Au2Hf6Mo (P-1, triclinic) by ML-r²SCAN -> shear modulus 54 GPa
GeLi2MnSe4 (Pmn21, orthorhombic), Se vacancy defect, at the chemical potential limit most favorable to the defect by ML-r2SCAN with HSE06 band edges (remark: further charges may be stable) -> formation energy with Fermi level in mid gap 1.69 eV
GaN2V4 (Cmcm, orthorhombic), (010) face by ML-r²SCAN -> adsorption energy of OOH by r2SCAN 2.11 eV
ordered Sr0.5Ba0.5S (P4/nmm, tetragonal) by ML-r2SCAN+rVV10 (remark: without LO-TO splitting) -> highest zone-center phonon frequency 244 cm⁻¹
Pb (110)–1L arsenene interface by ML-r2SCAN+rVV10 -> unrelaxed work of separation 0.42 J/m²
Bi2In9Se6Te3Y4 (P-4m2, tetragonal) by ML-r2SCAN+rVV10 -> plasma frequency 3.17 eV
amorphous Si62Al24Sc14 oxide by ML-r²SCAN (remark: a learned potential made the glass) -> formation energy -3.05 eV/atom
ordered Te0.25Se0.75As7 (P63mc, hexagonal) by ML-r2SCAN+rVV10 -> shear modulus 16.8 GPa